Within ML-r2SCAN+rVV10, a Nb(110) [Im3̄m]/PbZrO₃(100) [Pbam] stack (remark: this method failed a lab check) is found to have a work of separation of 1.46 J/m².

a Ni₃Se₂(101̄1) [R32]/SrAl₄O₇(110) [C2/c] stack, coincidence cell 2 was studied in ML-r2SCAN+rVV10 (remark: this method failed a lab check), where its work of separation equals 0.90 J/m².

Within ML-r2SCAN+rVV10, a Ga₂O₃(011̄2) [R3̄c]/NaI(110) [Fm3̄m] stack, coincidence cell 3 (remark: this method failed a lab check) is found to have a work of separation of 0.55 J/m².

Within ML-r2SCAN+rVV10, Fd-3m ScNi2(100) on I41/amd HfSiO4(100) (remark: this method failed a lab check) is found to have a work of separation of 1.72 J/m².

a GaAs(110) [F4̄3m]/Ir(100) [Fm3̄m] stack was studied in ML-r2SCAN+rVV10 (remark: this method failed a lab check), where its work of separation equals 3.35 J/m².

Within ML-r2SCAN+rVV10, a BaF₂(110) [Fm3̄m]/RbLaO₂(101̄4) [R3̄m] stack (remark: this method failed a lab check) is found to have a work of separation of 0.64 J/m².

F-43m AlAs(110) on I-42d AgAlSe2(101) was studied in ML-r2SCAN+rVV10 (remark: this method failed a lab check), where its work of separation equals 0.70 J/m².

an In(001) [I4/mmm]/GdScO₃(110) [Pnma] stack was studied in ML-r2SCAN+rVV10 (remark: this method failed a lab check), where its work of separation equals 0.85 J/m².

a Ho₂O₂Se(0001) [P3̄m1]/CsS(101) [Immm] stack was studied in ML-r2SCAN+rVV10 (remark: this method failed a lab check), where its work of separation equals 0.32 J/m².

a ThP(100) [Fm3̄m]/BaMg₂Bi₂(0001) [P3̄m1] stack was studied in ML-r2SCAN+rVV10 (remark: this method failed a lab check), where its work of separation equals 1.03 J/m².

a BiOCl(001) [P4/nmm]/PbZrO₃(100) [Pbam] stack was studied in ML-r2SCAN+rVV10 (remark: this method failed a lab check), where its work of separation equals 0.32 J/m².

Within ML-r2SCAN+rVV10, P42/mnm CrO2(100) on Fm-3m Au(110) (remark: this method failed a lab check) is found to have a work of separation of 1.09 J/m².